Estimates for ideal, clean interfaces

film of orthorhombic VB(111) on hexagonal Pd2Ge(10-10) | estimated r²SCAN+rVV10 | work of separation 3.3 J m⁻²